ML estimates for real and hypothetical materials:

crystal  method  remark  electron barrier [eV]
WIr/Si(110) contact, with Ir segregation  ML-r2SCAN with HSE06 band edges  this method failed a lab check  0.70
ScGa2/SiGe(110) contact  ML-r2SCAN with HSE06 band edges  this method failed a lab check  0.53
LaPt2/Cd2SeTe(001) contact  ML-r2SCAN with HSE06 band edges  this method failed a lab check  -0.28
YCu2/H-terminated diamond(001) contact  ML-r2SCAN with HSE06 band edges  this method failed a lab check  3.42
VPd3/Si(111) contact  ML-r2SCAN with HSE06 band edges  this method failed a lab check  0.64
ErPt2 on Ge(001)  ML-r2SCAN with HSE06 band edges  this method failed a lab check; 4f levels left out  0.41
ErPt2/β-Ga2O3(100) contact  ML-r2SCAN with HSE06 band edges  this method failed a lab check; 4f levels left out  0.24
FeNi/4H-SiC(0001) contact  ML-r2SCAN with HSE06 band edges  this method failed a lab check  1.48
ErAs/β-Ga2O3(001) contact  ML-r2SCAN with HSE06 band edges  this method failed a lab check; 4f levels left out  0.10
NiP3/AlN(10-10) contact  ML-r2SCAN with HSE06 band edges  this method failed a lab check  2.32
TiIr3/Si(110) contact  ML-r2SCAN with HSE06 band edges  this method failed a lab check  0.60
La3S4/6H-SiC(0001) contact  ML-r2SCAN with HSE06 band edges  this method failed a lab check  0.40
ZrIr2/CdTe(001) contact  ML-r2SCAN with HSE06 band edges  this method failed a lab check  0.50
CoPt/Ge(110) contact  ML-r2SCAN with HSE06 band edges  this method failed a lab check  0.63
NbB/InAlP2(001) contact  ML-r2SCAN with HSE06 band edges  this method failed a lab check  1.11
YZn12 on CdZnTe2(001)  ML-r2SCAN with HSE06 band edges  this method failed a lab check  0.48